formula  space group  system  theory  ionization potential [eV]
ordered Sr0.5Ca0.5SnTe2(111)  P2/m  from the bulk band edges  ML-DFT-HSE06  4.27
Sr4Hf2GaCu4HSe11  P-1  (010) surface, from the bulk band edges  ML-DFT-HSE06  5.18
Sn2MgF6(010)  P-1  from the bulk band edges  ML-DFT-HSE06  6.49
SiS2(010)  Ibam  from the bulk band edges  ML-r2SCAN+rVV10  6.44